These calculated values have been blurred a little, so none is exact.

We report the approximate r2SCAN+rVV10 with HSE06 band edges valence offset (film less substrate) for monoclinic Zn3Mo2O9(101) grown on rhombohedral SrZrN2(10-14) as about -3.34 eV.
In approximate r2SCAN+rVV10 with HSE06 band edges, the valence offset (film less substrate) associated with cubic BP(110) grown on cubic SnTe(110) is about -0.8 eV.
The value we adopt for the approximate r2SCAN+rVV10 with HSE06 band edges valence offset (film less substrate) of cubic BaTe(100) grown on rhombohedral LaAlO3(01-12) is 2.50 eV.
Modelling cubic InP(100) grown on cubic PbS(100) with approximate r2SCAN+rVV10 with HSE06 band edges, one finds that the valence offset (film less substrate) is -0.57 eV.
For P63/mmc BN(0001) on I41/amd HfSiO4(101), the approximate r2SCAN+rVV10 with HSE06 band edges valence offset (film less substrate) is about -0.16 eV.
Applied to tetragonal AgTaF6(102) grown on cubic BAs(110), approximate r2SCAN+rVV10 with HSE06 band edges gives the valence offset (film less substrate) as -2.34 eV.
[approximate r2SCAN+rVV10 with HSE06 band edges] The valence offset (film less substrate) for orthorhombic Ca2SnO4(101) grown on monoclinic ZrSe3(001) is -0.12 eV.
Question: For cubic CaSe(100) grown on trigonal SrZn2P2(0001), what is the valence offset (film less substrate) in approximate r2SCAN+rVV10 with HSE06 band edges? Answer: about -1.37 eV.
